Machine-learning estimates, not calculations

Fm-3m HgF2(111) grown on C2/c BiVO4(010) | ML-estimated r²SCAN+rVV10 | work of separation: 0.7 J/m²
Fm-3m PrH2(111) grown on R-3c ScBO3(10-11) | ML-estimated r²SCAN+rVV10 (remark: this method failed a lab check: work of separation) | work of separation: 1 J/m²
P6/mmm YB2(10-10) on R-3 Y6WO12(11-20) | ML-estimated r²SCAN+rVV10 (remark: this method failed a lab check: work of separation) | work of separation: 2 J/m²
Cmcm NiB(111) grown on C2/m CuAl(10-1) | ML-estimated r²SCAN+rVV10 | work of separation: 2.6 J/m²